Machine-learning estimates, not calculations

{"compound": "NbAs (101) [I4_1md]/LaTe (100) [Fm-3m] interface", "method": "estimated r2SCAN+rVV10", "work of separation [J/m²]": 1.96}
{"compound": "TaNi2 (112) [I4/mmm]/ScPdSb (110) [F-43m] interface", "method": "estimated r2SCAN+rVV10", "remark": "this method failed a lab check: work of separation", "work of separation [J/m²]": 2.87}
{"compound": "I41/a CaZnF4(112) on Fm-3m PbS(111)", "method": "estimated r2SCAN+rVV10", "work of separation [J/m²]": 0.27}
{"compound": "FePd (101) [P4/mmm]/Si3Ge (112) [P-4m2] [diamond structure (110)] interface", "method": "estimated r2SCAN+rVV10", "remark": "this method failed a lab check: work of separation", "work of separation [J/m²]": 2.93}